Surrogate-model predictions

| Crystal | Symmetry | Case | Theory | Remark | Result |
|---|---|---|---|---|---|
| 4H-SiC | P63mc | Be on Si's site next to In on C's site | ML-HSE06 | shallow levels aren't counted | +1/0 level relative to the VBM 0.69 eV |
| α-quartz SiO2 | - | Si on the O site paired with interstitial Li | ML-predicted HSE06 | shallow levels aren't counted | transition level above valence band (+3/+2) 1.58 eV |
| wurtzite GaN | - | complex of F at a N site and a Ga interstitial | ML-estimated HSE06 | shallow levels aren't counted | transition level above valence band (+3/+1) 1.95 eV |
| bixbyite In2O3 | - | complex of a Be_i interstitial and a manganese atom at an interstitial site | ML-estimated HSE06 | shallow levels aren't counted | +3/+2 ionization level above the VBM 1.83 eV |
| monoclinic HfO2 | - | Li interstitial in the first coordination shell of the Cu interstitial | surrogate HSE06 | shallow levels aren't counted | transition level above valence band (+2/0) 4.52 eV |
| β-Si3N4 | P63/m | Se on N's site next to a vacancy of N | ML-estimated HSE06 | shallow levels aren't counted | location of ε(0/-1) above the valence band edge 4.35 eV |
| HfZrO4 | Pc | single Ga atom replacing Hf as a nearest neighbour of substitutional Zn on the Hf site, an ordered alloy | ML-estimated HSE06 | shallow levels aren't counted | transition level above valence band (0/-1) 1.08 eV |
| β-Ga2O3 | - | Y on Ga's site next to a vacancy of Ga | ML-estimated HSE06 | shallow levels aren't counted | E(-2/-3) − E_VBM 2.13 eV |